Estimates, from a fitted model

Columns: ML-estimated energy gap [eV]; ML-estimated Debye θ [kelvins]; ML-estimated enthalpy of formation [eV/atom]; ML-estimated thermal conductivity k [W/(m K)]
InN0.97P0.03 = 0.9 390 -0.10 49
Si2.76B0.24Os2 = 0.70 430 -0.39 11
Li0.17Cu1.83FeSnS4 = 1.3 300 -0.54 2.8
Cs2Zr0.8Ce0.2I6O18 = 3.4 210 -0.96 0.9
V2Ni1.95Co0.05O7 = 2.0 510 -1.98 4.1
LaP4Se2Cl9O4 = 3.9 170 -1.47 1.2
Li0.78In0.34Ga0.66Se2 = 2.7 240 -0.97 2.4
Cd4Ge0.6Si0.4S6Co0.005 = 2.6 230 -0.72 1.5
RbY(WS3)2 = 1.2 210 -1.27 1.9
HoPdO3 = 1.3 400 -2.31 4.7
BaSr2C2O6F2 = 6.4 360 -2.90 1.1
RbGe2F7 = 6.2 230 -2.64 1.4
Sr0.7Ba1.3LaTaO6 = 4.5 340 -3.42 1.4
RbSmGeS4 = 3.1 210 -1.48 1.1
Ga0.9Fe0.1Bi25O39 = 3.0 240 -1.28 1.1
K2Pd0.98Zn0.02C2 = 2.6 240 -0.04 2.9
ReNI4 = 1.3 110 0.00 1.2
Cu0.59Ga0.575Ge0.4074Si0.0126S2 = 2.4 330 -0.66 2.1
Fddd Li2CuCoS4 = 1.1 310 -0.77 3.3
C2/c Sc2W4O11 = 0.8 470 -2.59 5.6
BaSb0.1Bi0.9S3 = 1.4 210 -1.17 0.55
Tm7CsTe11 = 1.0 170 -1.55 1.0
B3HO5 = 7.6 620 -2.39 4.7
Gd2Se3O12 = 5.0 300 -1.79 2.5
InAg(MoS4)2 = 1.5 220 -0.50 2.0
V6Cu11S26 = 1.1 270 -0.60 3.2
Cd0.5Zn0.38S0.62Se0.5 = 2.2 220 -0.73 1.7
Na0.9GaCu0.1Te2 = 1.3 170 -0.67 0.8
CuTm(PSe3)2 = 1.8 180 -0.67 2.5
TlTiCu3Te4 = 1.0 180 -0.39 1.1
Li2Ga2SnS6 = 3.1 280 -1.00 2.5
CsAsS2 = 2.6 140 -0.77 1.0